ML estimates for materials that may not exist (not calculations).

With ML-HSE06 with spin-orbit coupling, we obtain for HgSb2 (P-3m1) a predicted band gap E_g of 0.00 eV.

With ML-DFT (r2SCAN), we obtain for Tl3Ge2AuI2Cl14 (Pa-3) an electronic contribution to the dielectric constant from r2SCAN of 3.96.

With ML-r²SCAN+rVV10 with HSE06 band edges, we obtain for a film of ScSi (111) on HfS2 (0001) (remark: this method failed a lab check) a Φ_Bn of 0.22 eV.

Calculations on LaMg2Pt4Al (R-3m) with ML-DFT (r2SCAN) yield an E_form of -1.00 eV per atom.

With ML-DFT (r2SCAN), we obtain for the Pt2Ca (111) surface (Fd-3m) a surface energy of 1.41 J m-2.

With ML-DFT (r2SCAN), we obtain for Na2SbAsSe4 (P-1) an electronic contribution to the dielectric constant from r2SCAN of 8.1.

Calculations on the Zn3CdS4 (120) surface (Pmn2_1) with ML-r²SCAN+rVV10 yield a surface energy of 0.58 J m-2.

With ML-r²SCAN+rVV10 with HSE06 band edges, we obtain for a film of PtCoO2 (0001) on BaCu2S2 (100) (remark: this method failed a lab check) a Φ_Bn of 1.21 eV.